These calculated values have been blurred a little, so none is exact

Within approximate HSE06, diffusing As interstitials, q = -1 in CaF2 (fluorite-type) is found to have a hopping barrier for long-range diffusion (within the (1 1 1) plane) of 0.44 eV.

Within approximate HSE06, a complex of boron replacing a silicon atom and gallium replacing a silicon atom in silicon is found to have a stabilization energy of the pair in B_Si(-1) + Ga_Si(-1) → B_Si–Ga_Si(-2) of -0.75 eV.